Surrogate-model predictions

estimated r²SCAN+rVV10 run on P6/mmm NbB2(10-11) on P-62m Pd2Si(0001) finished: work of separation = 2.71 J/m²
estimated r²SCAN+rVV10 run on Pd (111) on Fe2P-type Pd₂Si (0001) (remark: this method has passed no lab check, and failed one on pairs that react) finished: work of separation = 3.34 J/m²
estimated r²SCAN+rVV10 run on Nb₃Au (100) [Pm-3n] on Tl (10-10) [P6₃/mmc] finished: work of separation = 1.96 J/m²
estimated r²SCAN+rVV10 run on NiF₂ (110) [P4₂/mnm] on DyNiSb (100) [F-43m] finished: work of separation = 1.3 J/m²
estimated r²SCAN+rVV10 run on Pd (001) on B-type pentoxide-type Ta₂O₅ (110) (remark: this method failed a lab check: a work of adhesion's change between two substrates) finished: work of separation = 1.27 J/m²
estimated r²SCAN+rVV10 run on WC (10-10) [P-6m2] on V₃Si (100) [Pm-3n] finished: work of separation = 5.33 J/m²
estimated r²SCAN+rVV10 run on Pt₂Ge (10-11) [P-62m] on TiN (100) [Fm-3m] finished: work of separation = 1.93 J/m²
estimated r²SCAN+rVV10 run on Ca (100) [Fm-3m] on WN (10-12) [P-6m2] finished: work of separation = 2.32 J/m²
estimated r²SCAN+rVV10 run on BaMoO₃ (110) [Pm-3m] on WS₂ (0001) [P6₃/mmc] (remark: this method failed a lab check: work of separation) finished: work of separation = 0.45 J/m²
estimated r²SCAN+rVV10 run on CoGe (001) [C2/m] on NdB₃O₆ (10-1) [C2/c] (remark: this method failed a lab check: work of separation) finished: work of separation = 1.04 J/m²
estimated r²SCAN+rVV10 run on Cmcm YGe3(001) on Fm-3m Rh(100) finished: work of separation = 4.12 J/m²
estimated r²SCAN+rVV10 run on ThSe (100) [Fm-3m] on TiSi₂ (010) [Fddd] finished: work of separation = 1.79 J/m²
estimated r²SCAN+rVV10 run on Cmcm BaZnOS(110) on P-4m2 HgCdTe2(100) [zincblende (110)] finished: work of separation = 0.86 J/m²
estimated r²SCAN+rVV10 run on TaO₂ (110) [P4₂/mnm] on ZrO₂ (001) [P4₂/nmc] (remark: this method failed a lab check: work of separation) finished: work of separation = 1.89 J/m²
estimated r²SCAN+rVV10 run on P4/mmm TiAl(001) on Fm-3m K2Se(111) (remark: this method failed a lab check: work of separation) finished: work of separation = 0.32 J/m²
estimated r²SCAN+rVV10 run on Ac (100) [Fm-3m] on CdS (110) [F-43m] (remark: this method failed a lab check: work of separation) finished: work of separation = 1.79 J/m²